According to ML-HSE, Hf on Y's site in Y2Ge2O7 in Fd-3m (remark: further charges may be stable) has an E(0/+) - E_VBM of 4.89 eV.
At the ML-r2SCAN+rVV10 level, amorphous Si88Nb12 oxynitride with 27% N (remark: a learned potential made the glass) shows a Young's modulus (Y) of 105 GPa.
According to ML-HSE, HgMg5Br12 in C2/m has a predicted electronic band gap of 3.58 eV.
At the ML-HSE06 + SOC level, the SiGe (Ge fraction 0.875)/AlGaSb (Al fraction 0.125) heterojunction, (001) orientation, at the in-plane lattice constant of InP (remark: this method failed a lab check) shows an Ev(Si0.125Ge0.875) - Ev(Al0.125Ga0.875Sb) of -0.14 eV.